Estimated by a model fitted to DFT

P-3m1 Zr5Te6(11-20) on I41md NbAs(001)
functional: ML-r²SCAN+rVV10
work of separation: 3.21 J/m^2

hexagonal Na3As(0001) with a cubic Pd(111) overlayer
functional: ML-r²SCAN+rVV10
remark: this method failed a lab check: work of separation
work of separation: 1.37 J/m^2

tetragonal CuAl2(101) with a cubic Ag(111) overlayer
functional: ML-r²SCAN+rVV10
work of separation: 2.12 J/m^2

monoclinic NiPS3(001) with a tetragonal MoO2(101) overlayer
functional: ML-r²SCAN+rVV10
remark: this method failed a lab check: work of separation
work of separation: 0.71 J/m^2